Estimates only: a machine-learned model predicted what each named method would give, and no value below is a calculation or measurement. Some random noise has been added.

Applied to Ge (Fd-3m) containing a single vanadium interstitial attached to a monovacancy with three Zn substituted in its first shell, ML-estimated HSE06 gives the attachment energy (one extra neutral interstitial joining a neutral cluster, positive if bound) as 2.1 eV.
The ML-estimated HSE06 defect-pair binding energy for vanadium at an interstitial site adjacent to one N atom in an interstitial position in CdTe (remark: all defects neutral) is 4.8 eV.
The total binding energy (neutral cluster relative to all its separate neutral parts, positive if bound) that ML-estimated HSE06 assigns to a complex of one vacancy and one B and two Zn on adjoining lattice sites in germanium is 2.27 eV.
The value we adopt for the ML-estimated HSE06 defect-pair binding energy of the W_Si substitutional defect and one W atom in an interstitial position side by side in SiGe (remark: all defects neutral) is 2.26 eV.
Within ML-estimated HSE06, the binding energy (drop in energy from two distant neutral defects to one neutral pair) for In occupying one Si site and the F interstitial side by side in SiGe, ordered as zinc blende (the real alloy is random) comes to 0.6 eV.
Q: What is the ML-estimated r2SCAN+rVV10 work of separation (relaxed separated slabs minus the joined interface, per unit area, with the impurity on its preferred side) for the Rh(001)/scheelite-type BaWO4(001) junction incorporating a sheet density of 7.9e14 F atoms per cm² (remark: this method failed a lab check: a work of adhesion's change between two substrates)? A: about 1.3 J/m2.
If you need the binding energy (neutral pair relative to its separate neutral parts, positive if bound) for Ge substituting for Si and substitutional Pd on the Si site in adjacent positions in the SiC (P63mc) lattice, ML-estimated HSE06 gives 0.77 eV.
For the W adatom with Bi on the S sublattice as its nearest neighbour in monolayer MoS2, the ML-estimated HSE06 neutral-pair binding energy is about -0.09 eV.
Applied to Sr(111)/anti-CdI2-type Ta2C(01-11) with an amount of O equivalent to 1.67 ML between film and substrate (remark: not checked against measurements), ML-estimated r2SCAN gives the work of separation as 2.3 J/m².
Evaluating the pairing energy (isolated neutral defects minus neutral pair, positive if bound) for the La_Ge substitutional defect immediately neighbouring the Cd-on-Si substitution in SiGe, ordered as zinc blende (the real alloy is random) with ML-estimated HSE06 gives 1.7 eV.
Our ML-estimated r2SCAN estimate of the interfacial segregation energy (energy at the preferred interface site, taking the semiconductor interior as zero) for interstitial Sc where Lu3Si5 (AlB2 type with ordered vacancies) meets Ge(001) (remark: an idealized interface) is -2.5 eV.
We report the ML-estimated r2SCAN dopant segregation energy (positive if the dopant prefers the semiconductor interior to every interface site) for interstitial Ag located at the Si(111)/YGe boundary (remark: an idealized interface) as -0.98 eV.
Next is Ni(111) in contact with Si3N4(0001) (α-silicon nitride structure) across an interface containing 7.7 Cl atoms per square nanometre (remark: not checked against measurements), where ML-estimated r2SCAN puts the work of separation at about 0.0 J/m².
The table lists the ML-estimated r2SCAN interfacial segregation energy for the NiSb/Si(001) heterointerface hosting interstitial Pt (remark: an idealized interface) as -2.5 eV.
For the defect-pair binding energy for Al substituting for Cu directly beside F at an interstitial site in cuprite Cu2O (remark: all defects neutral), the ML-estimated HSE06 value is 2.54 eV.
Q: What is the ML-estimated r2SCAN segregation energy for an extra N atom between lattice sites at the interface that Ge(111) forms with PtSi (remark: an idealized interface)? A: -1.4 eV.
For the work of separation (relaxed, with the impurity staying on whichever surface gives the lower energy) of the interface between Pt(001) and monoclinic tungsten trioxide-type WO3(001) containing Si at a coverage of 0.62 ML (remark: not checked against measurements), ML-estimated r2SCAN yields about 1.1 J/m2.
Result for a monovacancy with two Be and two C substituted in its first shell in germanium, ML-estimated HSE06 level, total binding energy (energy released on assembling the neutral cluster from isolated neutral defects): 1.4 eV.
